# Predictions of a model fitted to DFT for known or invented materials

Formula	Functional	Remark	Formation energy relative to the pure elements [eV per atom]
glassy boron potassium silicon oxide (B₀.₄₄K₀.₃Si₀.₂₆O₁.₃₃)	ML-r2SCAN+rVV10	a learned potential made the glass	-2.62
glassy Si-Ni-N (15 at.% Ni and 8 at.% N, balance Si, density 2.451 g/cm³)	ML-r2SCAN+rVV10	a learned potential made the glass	0.01
glassy hafnium yttrium zirconium oxide (Hf₀.₆₇Y₀.₁₉Zr₀.₁₄O₁.₉₀₅)	ML-r2SCAN+rVV10	a learned potential made the glass	-3.76
amorphous Y60C27Al13 oxynitride with 15% N	ML-r2SCAN+rVV10	a learned potential made the glass	-3.12
amorphous Ca46Si43La11 oxynitride with 50% N	ML-r2SCAN+rVV10	a learned potential made the glass	-2.29
glassy Si-Cu (44 at.% Cu, balance Si, density 2.618 g/cm³)	ML-r2SCAN+rVV10	a learned potential made the glass	0.26
glassy silicon lanthanum aluminum oxide (Si₀.₆₆La₀.₂₆Al₀.₀₈O₁.₈₃)	ML-r2SCAN+rVV10	a learned potential made the glass	-3.22
amorphous Hf94Ti6 oxynitride with 58% N	ML-r2SCAN+rVV10	a learned potential made the glass	-2.53
glassy Se-Ge-Te-S (32 at.% Ge, 10 at.% Te and 9 at.% S, balance Se)	ML-r2SCAN+rVV10	a learned potential made the glass	-0.16
glassy barium hafnium tantalum oxide (Ba₀.₄₆Hf₀.₃₅Ta₀.₁₉O₁.₆₃₅)	ML-r2SCAN+rVV10	a learned potential made the glass	-3.42
amorphous Sn75Ge18Fe7 oxide	ML-r2SCAN+rVV10	a learned potential made the glass	-1.72
glassy Ga-Si-O (cation ratio Ga:Si = 91:9)	ML-r2SCAN+rVV10	a learned potential made the glass	-2.10
glassy zirconium yttrium lanthanum aluminum oxide (Zr₀.₃₉Y₀.₂₅La₀.₂₁Al₀.₁₅O₁.₆₉₅)	ML-r2SCAN+rVV10	a learned potential made the glass	-3.69
amorphous In9Ga16Te75	ML-r2SCAN+rVV10	a learned potential made the glass	-0.15
amorphous Si54O33Sc13 at 2.662 g/cm³	ML-r2SCAN+rVV10	a learned potential made the glass	-1.34
amorphous Ti79B10C9N2 at 2.080 g/cm³	ML-r2SCAN+rVV10	a learned potential made the glass	-0.15
glassy silicon aluminum boron strontium oxide (Si₀.₅₃Al₀.₂₆B₀.₁₁Sr₀.₁O₁.₇₁₅)	ML-r2SCAN+rVV10	a learned potential made the glass	-3.03
glassy Zr₁₇Hf₁₄.₅Mg₃.₉O₆₀.₁N₄.₅	ML-r2SCAN+rVV10	a learned potential made the glass	-3.48
melt-quenched amorphous Ti-Sb-Ta-As (23 at.% Sb, 19 at.% Ta and 16 at.% As, balance Ti)	ML-r2SCAN+rVV10	a learned potential made the glass	-0.43
glassy germanium titanium aluminum oxide (Ge₀.₅₅Ti₀.₃₁Al₀.₁₄O₁.₉₃)	ML-r2SCAN+rVV10	a learned potential made the glass	-2.38
glassy silicon lithium oxide (Si₀.₇₄Li₀.₂₆O₁.₆₁)	ML-r2SCAN+rVV10	a learned potential made the glass	-2.89
glassy Te-Se-Ge-As (20 at.% Se, 12 at.% Ge and 7 at.% As, balance Te)	ML-r2SCAN+rVV10	a learned potential made the glass	0.04
glassy silicon hafnium lanthanum oxide (Si₀.₄₈Hf₀.₃₅La₀.₁₇O₁.₉₁₅)	ML-r2SCAN+rVV10	a learned potential made the glass	-3.37
glassy Al-Ba-O (cation ratio Al:Ba = 91:9)	ML-r2SCAN+rVV10	a learned potential made the glass	-3.24